C7H7IO2 (space group P2_1, No. 4) (at 300 K) was studied in ML-r²SCAN, where its median speed (heat carriers) equals 1.74 km/s.
Within ML-r²SCAN+rVV10, Mg4In2O2Se5 (space group P4/mbm, No. 127) (at 300 K) is found to have a median speed (heat carriers) of 2.16 km/s.